Estimates, from a fitted model

Each compound, then its ML-estimated shear modulus [gigapascals]
Zr2F 57
GdGa3 39.5
RbAlH4 6.3
CuH4N2O8 11.8
NaMn3B6F25 15.8
Mg2Sn0.55Si0.22Bi0.01Ni0.22 30.9
YMgMo 33.7
CdInSbSe 18.4
MnCoRu 101
Nb2C 111
Lu3Zr5N8 165
Ni3As 54
Al2Zr3Si4 91
LaAgMgAs2 36.1
Zr2Mn2Be12MoIr2 110
Eu3Rb2CuF13 22.2
Sr0.5Ca0.5IrO3 65
Mo5SiP2 118
MgCdSn2As4 24.1
Cr2PN 128
MgSiO4 61
Cu0.96Ag0.04 47.8
Ho2.25Sc0.75Al2 37.0
Y3SiAgS7 34.7